{"compound": "V5W5Se8O8", "space_group": "P63/mmc", "method": "ML-r²SCAN", "energetic preference for ferromagnetism over the lowest-lying alternative ordering [meV per magnetic atom]": -81}
{"compound": "Co2Ni3Pt", "space_group": "R-3m", "method": "ML-r²SCAN", "energetic preference for ferromagnetism over the lowest-lying alternative ordering [meV per magnetic atom]": 45}
{"compound": "ScMoO3", "space_group": "R3c", "method": "ML-r2SCAN+U", "energetic preference for ferromagnetism over the lowest-lying alternative ordering [meV per magnetic atom]": -41}
{"compound": "TiFe40Zn7", "space_group": "Cm", "method": "ML-r²SCAN", "energetic preference for ferromagnetism over the lowest-lying alternative ordering [meV per magnetic atom]": 47}